Surrogate-model predictions for possibly hypothetical materials (not simulated directly).

In<sub>0.3125</sub>Ga<sub>0.6875</sub>As<sub>0.375</sub>Sb<sub>0.625</sub>/GaAs<sub>1−x</sub>Sb<sub>x</sub> (x = 0.375) heterostructure on GaAs(110); ML-HSE06 with spin–orbit coupling (remark: this method failed a lab check); hole barrier from the first layer into the second 0.4 eV
GaAs<sub>1−x</sub>Sb<sub>x</sub> (x = 0.5)/gallium arsenide heterostructure on InP(001); ML-HSE06 with spin–orbit coupling (remark: this method failed a lab check); hole barrier from the first layer into the second 0.2 eV
InAs<sub>1−x</sub>P<sub>x</sub> (x = 0.875)/In<sub>0.5625</sub>Al<sub>0.25</sub>Ga<sub>0.1875</sub>As<sub>0.8125</sub>P<sub>0.1875</sub> heterostructure on InP(110); ML-HSE06 with spin–orbit coupling (remark: this method failed a lab check); hole barrier from the first layer into the second -0.2 eV
AlAs0.125Sb0.875/In0.5Al0.5As0.5625Sb0.4375 on InP(001); ML-HSE06 with spin–orbit coupling (remark: this method failed a lab check); hole barrier from the first layer into the second 0.1 eV
In<sub>x</sub>Al<sub>1−x</sub>N (x = 0.1875)/In<sub>0.3125</sub>Al<sub>0.4375</sub>Ga<sub>0.25</sub>N heterostructure on GaN(0001); ML-HSE06 with spin–orbit coupling (remark: this method failed a lab check); hole barrier from the first layer into the second -0.4 eV
Zn<sub>x</sub>Cd<sub>1−x</sub>Te (x = 0.3125)/MgSe<sub>1−x</sub>Te<sub>x</sub> (x = 0.75) heterostructure on Zn<sub>0.9375</sub>Mg<sub>0.0625</sub>Te(110); ML-HSE06 with spin–orbit coupling (remark: this method failed a lab check); hole barrier from the first layer into the second 0.9 eV
Hg0.5Cd0.5Se0.6875Te0.3125/In0.125Al0.75Ga0.125As0.75Sb0.25 on InP(001); ML-HSE06 with spin–orbit coupling (remark: this method failed a lab check); hole barrier from the first layer into the second 0.1 eV
GaAs<sub>1−x</sub>Sb<sub>x</sub> (x = 0.6875)/In<sub>0.4375</sub>Al<sub>0.5625</sub>As<sub>0.5</sub>Sb<sub>0.5</sub> heterostructure on Al<sub>0.375</sub>Ga<sub>0.625</sub>Sb(001); ML-HSE06 with spin–orbit coupling (remark: this method failed a lab check); hole barrier from the first layer into the second 0.5 eV
GaAs<sub>0.0625</sub>P<sub>0.3125</sub>Sb<sub>0.625</sub>/CdS<sub>1−x</sub>Se<sub>x</sub> (x = 0.75) heterostructure on AlP(001); ML-HSE06 with spin–orbit coupling (remark: this method failed a lab check); hole barrier from the first layer into the second 1.4 eV
GaAs0.5625Sb0.4375/In0.875Ga0.125As0.875P0.125 on In0.125Al0.875As(001); ML-HSE06 with spin–orbit coupling (remark: this method failed a lab check); hole barrier from the first layer into the second 0.3 eV
Si<sub>1−x</sub>Ge<sub>x</sub> (x = 0.125)/Si<sub>1−x</sub>Ge<sub>x</sub> (x = 0.53125) heterostructure on Si<sub>0.71875</sub>Ge<sub>0.28125</sub>(001); ML-HSE06 with spin–orbit coupling (remark: this method failed a lab check); hole barrier from the first layer into the second -0.3 eV
Si<sub>1−x</sub>Ge<sub>x</sub> (x = 0.90625)/Si<sub>1−x</sub>Ge<sub>x</sub> (x = 0.0625) heterostructure on Si(001); ML-HSE06 with spin–orbit coupling (remark: this method failed a lab check); hole barrier from the first layer into the second 0.9 eV